At the ML-r²SCAN level, the Zr5Si3/InGaAs2 (001) interface shows an interface energy of -0.09 J/m².

According to ML-r2SCAN+rVV10 with HSE06 band edges, a Pnma PbBr2 (001)/P6_3/m Ca5P3O12F (11-20) junction has a valence offset (film less substrate) of 1.05 eV.

At the ML-r²SCAN level, tetragonal ZrCa2O4 [I4/mmm, #139] shows an electronic permittivity of 3.90.

At the ML-r2SCAN with HSE06 band edges level, YZn12 on β-Ga2O3(001) (remark: this method failed a lab check) shows an electron barrier of 0.25 eV.

According to ML-r2SCAN+rVV10, the (0001) surface of LiZnAsO4 [R3] has a surface energy of 0.78 J/m2.

According to ML-DD-RSH-CAM, V_{P} in triclinic TaBaCs5P4 [P-1, #2] (remark: further charges may be stable) has a transition level above valence band (0/-1) of 2.30 eV.

At the ML-HSE level, triclinic NiKC13NF4 [P1, #1] shows a predicted band gap of 0.19 eV.

According to ML-r²SCAN, orthorhombic BiGdCaO4 [Pnma, #62] (at 300 K) has an isotopically pure lattice thermal conductivity of 3.8 W/(m K).

According to ML-r²SCAN, crystalline Hf3InC4 on amorphous ZrO2 with 7 O/nm² between them (remark: a learned potential made the glass; this method failed a lab check) has an effective work function of 3.81 eV.

At the ML-HSE level, a-Ti–Si–La–O–N (20.2 at.% Ti, 12.1 at.% Si, 4.4 at.% La, 46.8 at.% O and 16.4 at.% N) (remark: a learned potential made the glass) shows a predicted gap with tail states of 3.21 eV.

At the ML-r²SCAN level, the (130) surface of orthorhombic TlHf4N2 [Cmcm, #63] shows a surface energy of 1.46 J/m2.

At the ML-DFT-LDA level, Ru3InGe2 [P6/mmm] shows a bulk modulus of 189 GPa.

At the ML-r2SCAN+U level, tetragonal ScFeF3 [I4/mcm, #140] shows an electron effective mass of 1.60 m_e.

According to ML-r2SCAN+rVV10, a R-3c AlF3 (01-12)/Fm-3m CoSi2 (111) stack (remark: this method failed a lab check) has a work of separation of 0.53 J/m².

According to ML-r²SCAN, triclinic Zr7MnO16 [P1, #1] has a static dielectric constant of 23.1.

At the ML-r2SCAN with HSE06 band edges level, V_{Na} in monoclinic W2In3Nb4NaO19 [C2/c, #15] (in the growth that favours it most) (remark: further charges may be stable) shows a formation energy with Fermi level in mid gap of 0.32 eV.